# Neural-network predictions for materials that may not exist (not calculations)

formula & space group & system & method & remark & result \\
\hline
TiNb3C4 & Pm-3m & Nb–Ti exchange defect, charge: 0 & ML-r2SCAN & - & formation energy of a pair of neighbouring anti-site defects 0.0 eV \\
Sr4BaO5 & I4/m & (110) surface plane & ML-RPBE & - & ΔE_H (RPBE) 0.4 eV \\
VTe2 contact to monolayer WSSe (Se side down) & - & - & ML-r2SCAN+rVV10 with HSE06 band edges & this method failed a lab check & barrier height Φ_Bn 1.5 eV \\
CdC12P2H10Br2 & P-1 & (01-1) surface plane, from the bulk band edges & ML-HSE06 & - & ionization potential 6.5 eV \\
Co6Al19 & C2/m & (001) surface plane & ML-r2SCAN & - & specific surface energy 1.5 J m-2 \\
Sn & I41/amd & dilute Si solute & ML-r2SCAN & - & enthalpy of dissolution of the solute from its elemental form 0.9 eV \\
Rh(111) in contact with LaGaO3(100) & - & - & ML-r2SCAN+rVV10 with HSE06 band edges & - & barrier height Φ_Bn 2.4 eV \\
Ge0.26Si0.1Te0.41Se0.23 glass & - & - & ML-HSE06 & a learned potential made the glass & predicted energy gap excluding band tails 1.6 eV \\
Y2TiS5 & Pnma & (001) surface plane & ML-r2SCAN+rVV10 & - & ionization potential 6.5 eV \\
MnGa3O6 & C2/c & at 300 K & ML-r2SCAN+U & - & isotopically pure κ_ph 11 W/mK \\
cubic DyH2(111)/spinel ZnRh2O4(100) stack & - & - & ML-r2SCAN+rVV10 with HSE06 band edges & this method failed a lab check; 4f levels left out & barrier height Φ_Bn 1.5 eV \\
YGaxSc1−xO3 (x = 0.25)/SrHfO3 heterojunction on BaTiO3(001) & - & - & an ML model of a dielectric-dependent hybrid with spin–orbit coupling & this method failed a lab check & VBO (YGa0.25Sc0.75O3 relative to SrHfO3) 0.6 eV \\
NaSrBiSe3 & P21/m & - & ML-HSE06 & - & predicted energy gap 2.1 eV \\
AlSbSe3 & Cmc21 & interstitial hydrogen, in the growth that favours it most & ML-r2SCAN+rVV10 with HSE06 band edges & further charges may be stable & formation energy with the Fermi level at midgap 1.3 eV \\
RbKTe & Pnma & - & ML-r2SCAN+rVV10 & - & isotropic average of the lattice thermal conductivity tensor at 300 K without isotopic disorder (phonon Boltzmann equation, r2SCAN meta-GGA) 0.8 W/mK \\
PdSnF6 & R-3 & F vacancy & ML-r2SCAN with HSE06 band edges & further charges may be stable & (0/-) thermodynamic transition level above the valence band edge 3.2 eV \\
Na2H12C2S3N10O3 & P-1 & N–Na exchange defect, charge: 0 & ML-r2SCAN & - & formation energy of a pair of neighbouring anti-site defects 2.6 eV \\
Cu(001) on LaScO3(001) (orthorhombic perovskite structure) & - & - & ML-r2SCAN+rVV10 with HSE06 band edges & - & barrier height Φ_Bn 2.3 eV \\
Cs2CaZn2Se4 & C2/m & - & ML-r2SCAN+rVV10 & - & CBM effective mass 0.3 m0 \\
MgIn2F4 & I4/mmm & (001) surface plane & ML-r2SCAN & - & specific surface energy 0.1 J m-2 \\
AsPtTe & P213 & - & ML-r2SCAN & - & incompressibility 113 GPa \\
Sr2GeSe4 & Ama2 & As on Ge's site & ML-DD-RSH-CAM & further charges may be stable & (0/-) thermodynamic transition level above the valence band edge 2.5 eV \\
bilayer Bi2Te2S & - & - & ML-r2SCAN+rVV10 & this method failed a lab check & ideal work of separation 0.29 J m-2 \\
Fm-3m TiC(100) on Fd-3m MgAl2O4(110) & - & - & ML-r2SCAN+rVV10 with HSE06 band edges & this method failed a lab check & barrier height Φ_Bn 3.7 eV \\